# Approximate values from a learned model for materials that may not exist (not simulated directly)

crystal & space group & system & method & remark & ionisation energy [eV] \\
\hline
monoclinic MgO$_3$SrZn (001) & C2/c, no. 15 & from the bulk band edges & ML-r2SCAN & - & 5.22 \\
cubic BaF$_6$Mn (111) & Fm$\bar{3}$m, no. 225 & from the bulk band edges & ML-HSE06 & - & 10.30 \\
triclinic In$_2$LaNbO$_{12}$V$_2$ (100) & P$\bar{1}$, no. 2 & from the bulk band edges & ML-r2SCAN & - & 7.71 \\
monoclinic NiO$_8$P$_2$Ti (20$\bar{3}$) & P2$_1$/m, no. 11 & from the bulk band edges & ML-r2SCAN+U & - & 8.42 \\
monoclinic BCaLaS$_4$ (001) & P2$_1$/m, no. 11 & from the bulk band edges & ML-r2SCAN & - & 3.95 \\
trigonal Gd$_2$O$_2$Se (10$\bar{1}$0) & P$\bar{3}$m1, no. 164 & from the bulk band edges & ML-HSE06 & - & 6.08 \\
tetragonal Ag$_3$Br$_4$OY (100) & P4/nmm, no. 129 & from the bulk band edges & ML-HSE06 & - & 6.54 \\
orthorhombic AgGe$_2$La$_3$S$_8$Te (110) & Cmc2$_1$, no. 36 & from the bulk band edges & ML-r2SCAN+rVV10 & - & 5.64 \\
alpha-BO$_7$PZn$_3$ (010) & - & from the bulk band edges & ML-HSE06 & - & 7.75 \\
Ba2CaWO6 & Fm-3m & (100) surface, from the bulk band edges & ML-r2SCAN & - & 4.75 \\
orthorhombic C$_2$N$_2$Zn (201) & Pmmn, no. 59 & from the bulk band edges & ML-HSE06 & - & 8.36 \\
hexagonal ordered Zn$_{0.4}$Cd$_{0.6}$Ni$_2$O$_3$ (11$\bar{2}$0) & P$\bar{6}$c2, no. 188 & from the bulk band edges & ML-r2SCAN & - & 4.87 \\
rhombohedral Cr$_2$Cs$_2$O$_8$Sr (01$\bar{1}$2) & R$\bar{3}$m, no. 166 & from the bulk band edges & ML-HSE06 & - & 7.47 \\
monoclinic BiNdO$_4$ (110) & C2/c, no. 15 & from the bulk band edges & ML-HSE06 & 4f levels left out & 6.34 \\
W2Se3S4 & C2 & (100) surface, from the bulk band edges & ML-HSE06 & - & 5.54 \\
triclinic C$_4$H$_4$BrCu$_3$N$_6$ (1$\bar{1}$0) & P$\bar{1}$, no. 2 & from the bulk band edges & ML-r2SCAN & - & 5.14 \\
cubic Ba$_2$NiO$_6$Te (331) & Fm$\bar{3}$m, no. 225 & from the bulk band edges & ML-r2SCAN+U & - & 5.38 \\
monoclinic ordered Cd$_3$As$_{1.5}$Sb$_{0.5}$ (10$\bar{1}$) & P2$_1$/c, no. 14 & from the bulk band edges & ML-r2SCAN+rVV10 & - & 4.64 \\
Ca2PO3N & Pnma & (110) surface, from the bulk band edges & ML-HSE06 & - & 5.67 \\
orthorhombic MgO$_5$Sn$_2$ (001) & Cmcm, no. 63 & from the bulk band edges & ML-HSE06 & - & 7.60 \\
monoclinic AlBa$_2$O$_2$S$_5$Sr$_3$ (010) & Cc, no. 9 & from the bulk band edges & ML-r2SCAN+rVV10 & - & 3.79 \\
hexagonal Ba$_3$C$_3$CoN$_3$ (10$\bar{1}$0) & P6$_3$/m, no. 176 & from the bulk band edges & ML-r2SCAN & - & 1.75 \\
tetragonal Ga$_2$SiTe (110) & I$\bar{4}$2d, no. 122 & from the bulk band edges & ML-r2SCAN+rVV10 & - & 4.94 \\
trigonal AmK$_3$O$_6$Sb$_2$ (12$\bar{3}$2) & P$\bar{3}$m1, no. 164 & from the bulk band edges & ML-HSE06 & - & 3.97 \\
tetragonal FNSr$_2$ (101) & I4$_1$/amd, no. 141 & from the bulk band edges & ML-HSE06 & - & 2.36 \\
orthorhombic S$_5$Y$_2$Zr (110) & Pnma, no. 62 & from the bulk band edges & ML-HSE06 & - & 6.03 \\
monoclinic As$_4$Ba$_{20}$Ga$_6$S$_{15}$Se$_8$ (001) & P2$_1$/c, no. 14 & from the bulk band edges & ML-r2SCAN+rVV10 & - & 3.94 \\
cubic CaS (210) & Fm$\bar{3}$m, no. 225 & from the bulk band edges & ML-r2SCAN+rVV10 & - & 5.13 \\
rhombohedral As$_2$Ba$_3$O$_8$ (01$\bar{1}$2) & R$\bar{3}$m, no. 166 & from the bulk band edges & ML-HSE06 & - & 7.02 \\
rhombohedral Ni$_2$O$_8$V$_2$Zn (01$\bar{1}$2) & R$\bar{3}$, no. 148 & from the bulk band edges & ML-HSE06 & - & 8.41 \\
monoclinic NP$_3$Si$_2$Zn$_2$ (110) & C2, no. 5 & from the bulk band edges & ML-r2SCAN & - & 5.45 \\
KBa3Ce3PaAs8 & R-3m & (10-14) surface, from the bulk band edges & ML-r2SCAN & - & 3.97 \\